Estimates for ideal, clean interfaces

| crystal | theory | remark | result |
|---|---|---|---|
| film of Ti$_{3}$O (10$\bar{1}$0) on Hf$_{3}$Si$_{2}$ (100) | ML-estimated r2SCAN+rVV10 | - | work of interfacial separation 3.4 J/m^2 |
| film of Co$_{2}$MnSi (110) on AgLaOS (001) | ML-estimated r2SCAN+rVV10 | this method failed a lab check: work of separation | work of interfacial separation 1.72 J/m^2 |
| α-MoB-type WB (110) covered by Rh (001) | ML-estimated r2SCAN+rVV10 | this method has passed no lab check, and failed one on pairs that react | work of separation (WoS) 4.89 J/m^2 |
| film of InGaP$_{2}$ (100) [zincblende (110)] on LiO (10$\bar{1}$0) | ML-estimated r2SCAN+rVV10 | - | work of interfacial separation 0.31 J/m^2 |
| film of YGa$_{2}$ (10$\bar{1}$1) on La$_{2}$O$_{2}$Te (101) | ML-estimated r2SCAN+rVV10 | this method failed a lab check: work of separation | work of interfacial separation 0.91 J/m^2 |
| P63/mmc Ti2GaC(0001) on Fm-3m ThO2(111) | ML-estimated r2SCAN+rVV10 | this method failed a lab check: work of separation | work of interfacial separation 2.02 J/m^2 |
| film of MgF$_{2}$ (110) on NaRhO$_{2}$ (10$\bar{1}$4) | ML-estimated r2SCAN+rVV10 | - | work of interfacial separation 0.92 J/m^2 |
| Fm-3m Co2FeAl(100) on F-43m ZrCoBi(110) | ML-estimated r2SCAN+rVV10 | this method failed a lab check: work of separation | work of interfacial separation 3.08 J/m^2 |